Machine-learning estimates, not calculations

* Pt (111)–C-terminated W₂C (110) interface: ML-estimated r2SCAN+rVV10 (remark: this method has passed no lab check, and failed one on pairs that react) work of separation 3.8 J/m²
* P63/mmc Co(0001) on P63mc PbI2(0001): ML-estimated r2SCAN+rVV10 (remark: this method failed a lab check: work of separation) work of separation 0.6 J/m²
* HfB₂ (112̄0) [P6/mmm] on Pd₂Ge (101̄0) [P6̄2m]: ML-estimated r2SCAN+rVV10 work of separation 3.4 J/m²
* PbBr₂ (100) [Pnma] on AgSbF₆ (100) [Ia3̄]: ML-estimated r2SCAN+rVV10 work of separation 0.3 J/m²
* CoAl (110)–Ta₂O₅ (100) interface: ML-estimated r2SCAN+rVV10 (remark: this method failed a lab check: a work of adhesion's change between two substrates) work of separation 1.2 J/m²
* NiGe (101) [Pnma] on Mo₃B₂ (100) [P4/mbm]: ML-estimated r2SCAN+rVV10 work of separation 3.9 J/m²
* ScNiBi (100) [F4̄3m] on RbF (100) [Fm3̄m]: ML-estimated r2SCAN+rVV10 work of separation 0.5 J/m²
* YP (100) [Fm3̄m] on TiSi₂ (001) [Fddd]: ML-estimated r2SCAN+rVV10 work of separation 1.8 J/m²
* I4/mmm BaO2(110) on R-3m CdCl2(0001): ML-estimated r2SCAN+rVV10 work of separation 0.3 J/m²
* TiAl (101) [P4/mmm] on InAs (111)A [F4̄3m]: ML-estimated r2SCAN+rVV10 (remark: this method failed a lab check: work of separation) work of separation 1.9 J/m²
* Ni₃C (112̄3) [R3̄c] on TiSi₂ (010) [Cmcm]: ML-estimated r2SCAN+rVV10 work of separation 4.6 J/m²
* Ba₂BiSbO₆ (112̄0) [R3̄] on Zn₂SnO₄ (010) [Imma] [spinel (110)]: ML-estimated r2SCAN+rVV10 work of separation 1.6 J/m²
* P63/mmc PtSb(10-10) on Fm-3m Ag(100): ML-estimated r2SCAN+rVV10 work of separation 1.4 J/m²
* Ni₂Si (100) [Pnma] on Pd (110) [Fm3̄m]: ML-estimated r2SCAN+rVV10 work of separation 4.2 J/m²
* NaF (100) [Fm3̄m] on KLaO₂ (101̄4) [R3̄m]: ML-estimated r2SCAN+rVV10 work of separation 0.4 J/m²
* BaZrO₃ (110) [Pm3̄m] on SrN₆ (011) [Fddd]: ML-estimated r2SCAN+rVV10 work of separation 1.4 J/m²